Surrogate-model predictions

Q: What does estimated r2SCAN+rVV10 give for Ti$_3$SiC$_2$ (0001) on top of ScB$_{12}$ (110)?
A: The work of separation W$_{sep}$ is 5.8 J m⁻².

Task: estimate the estimated r2SCAN+rVV10 result for ScB$_{12}$ (110) on top of Ti$_2$GaC (0001).
Answer: work of separation W$_{sep}$ 5.61 J m⁻²

Q: What does estimated r2SCAN+rVV10 give for AcH$_2$ (111) on top of Pt$_3$Te$_4$ (0001)?
A: The work of separation W$_{sep}$ is 1.79 J m⁻².

Q: What does estimated r2SCAN+rVV10 give for NdHg (110) on top of PtGe$_2$ (010)?
A: The work of separation W$_{sep}$ is 2.09 J m⁻².

Task: estimate the estimated r2SCAN+rVV10 result for BaO-ended cubic perovskite-type BaSnO$_3$ (001) with a TiN (001) overlayer (remark: this method failed a lab check: a work of adhesion's change between two substrates).
Answer: work of separation W$_{sep}$ 0.9 J m⁻²

Q: What does estimated r2SCAN+rVV10 give for P63/mmc Os(10-10) on C2/m Y2Si2O7(110) (remark: this method failed a lab check: work of separation)?
A: The work of separation W$_{sep}$ is 1.27 J m⁻².

Task: estimate the estimated r2SCAN+rVV10 result for BaMoO$_4$ (101) on top of hexagonal MoS$_2$ (0001).
Answer: work of separation W$_{sep}$ 0.32 J m⁻²

Task: estimate the estimated r2SCAN+rVV10 result for FeNi$_3$ (111) on top of Cu (110).
Answer: work of separation W$_{sep}$ 3.33 J m⁻²

Q: What does estimated r2SCAN+rVV10 give for Ti$_2$AlN (0001) on top of TaIr$_3$ (110)?
A: The work of separation W$_{sep}$ is 5.97 J m⁻².

Task: estimate the estimated r2SCAN+rVV10 result for ZrMo$_2$ (100) on top of AuSn (0001).
Answer: work of separation W$_{sep}$ 3.65 J m⁻²

Task: estimate the estimated r2SCAN+rVV10 result for Sr-ended orthorhombic perovskite-type SrZrO$_3$ (010) with a Ni (001) overlayer (remark: this method failed a lab check: a work of adhesion's change between two substrates).
Answer: work of separation W$_{sep}$ 1.45 J m⁻²

Q: What does estimated r2SCAN+rVV10 give for NbAu$_2$ (11$\bar{2}$0) on top of Sr$_2$Nb$_2$O$_7$ (010) (remark: this method failed a lab check: work of separation)?
A: The work of separation W$_{sep}$ is 1.3 J m⁻².

Task: estimate the estimated r2SCAN+rVV10 result for R3c Ag3AsSe3(11-20) on F-43m BN(110).
Answer: work of separation W$_{sep}$ 0.41 J m⁻²

Task: estimate the estimated r2SCAN+rVV10 result for Pm-3m LaCd(110) on P63/mmc Ti2AlC(0001).
Answer: work of separation W$_{sep}$ 2.77 J m⁻²

Task: estimate the estimated r2SCAN+rVV10 result for P63/mmc Tl(10-10) on Pbcm PbO(100) (remark: this method failed a lab check: work of separation).
Answer: work of separation W$_{sep}$ 0.38 J m⁻²

Task: estimate the estimated r2SCAN+rVV10 result for HoTl (100) on top of NiSi (001).
Answer: work of separation W$_{sep}$ 3.38 J m⁻²

Task: estimate the estimated r2SCAN+rVV10 result for R-3m Sb(0001) on Cmc21 WP2(111).
Answer: work of separation W$_{sep}$ 0.94 J m⁻²

Q: What does estimated r2SCAN+rVV10 give for AlGaN$_2$ (100) [wurtzite (11-20)] on top of NaNO$_3$ (10$\bar{1}$1)?
A: The work of separation W$_{sep}$ is 0.77 J m⁻².

Task: estimate the estimated r2SCAN+rVV10 result for TaN (11$\bar{2}$0) (ε-TaN type) with an Ag (001) overlayer (remark: this method has passed no lab check, and failed one on pairs that react).
Answer: work of separation W$_{sep}$ 1.3 J m⁻²

Task: estimate the estimated r2SCAN+rVV10 result for Cmc21 MoP2(010) on P-31m CaSb2O6(11-20) (remark: this method failed a lab check: work of separation).
Answer: work of separation W$_{sep}$ 2.42 J m⁻²

Q: What does estimated r2SCAN+rVV10 give for rock salt-type KCl (110) with a Pd (111) overlayer (remark: this method failed a lab check: a work of adhesion's change between two substrates)?
A: The work of separation W$_{sep}$ is 0.65 J m⁻².

Task: estimate the estimated r2SCAN+rVV10 result for Pd (110) on top of Y$_6$WO$_{12}$ (11$\bar{2}$0) (remark: this method failed a lab check: work of separation).
Answer: work of separation W$_{sep}$ 1.36 J m⁻²

Task: estimate the estimated r2SCAN+rVV10 result for β-NaFeO2-type LiGaO$_2$ (100) with a Tl (0001) overlayer (remark: this method failed a lab check: a work of adhesion's change between two substrates).
Answer: work of separation W$_{sep}$ 0.95 J m⁻²

Q: What does estimated r2SCAN+rVV10 give for P63/mmc Hf(0001) on Pnma SrRuO3(100)?
A: The work of separation W$_{sep}$ is 4.61 J m⁻².

Task: estimate the estimated r2SCAN+rVV10 result for CuAu (001) on top of SrCl$_2$ (111) (remark: this method failed a lab check: work of separation).
Answer: work of separation W$_{sep}$ 0.57 J m⁻²

Q: What does estimated r2SCAN+rVV10 give for Ti$_2$N (210) on top of CrSBr (001) (remark: this method failed a lab check: work of separation)?
A: The work of separation W$_{sep}$ is 0.66 J m⁻².

Task: estimate the estimated r2SCAN+rVV10 result for P63/mmc NiSb(10-10) on Fm-3m Th(100).
Answer: work of separation W$_{sep}$ 2.3 J m⁻²

Q: What does estimated r2SCAN+rVV10 give for HfH$_2$ (101) on top of Ti$_3$Al (0001)?
A: The work of separation W$_{sep}$ is 3.42 J m⁻².

Q: What does estimated r2SCAN+rVV10 give for MnP-type NiGe (111) with a Tl (0001) overlayer (remark: this method has passed no lab check, and failed one on pairs that react)?
A: The work of separation W$_{sep}$ is 1.19 J m⁻².

Task: estimate the estimated r2SCAN+rVV10 result for Sr$_3$Sn$_2$O$_7$ (100) on top of NaBr (100).
Answer: work of separation W$_{sep}$ 0.85 J m⁻²

Task: estimate the estimated r2SCAN+rVV10 result for TmNiSb (110) on top of Ba$_2$PbO$_4$ (001).
Answer: work of separation W$_{sep}$ 1.84 J m⁻²

Q: What does estimated r2SCAN+rVV10 give for Ibam Ba2ZnBi2(011) on Pnma MoO3(100)?
A: The work of separation W$_{sep}$ is 1.57 J m⁻².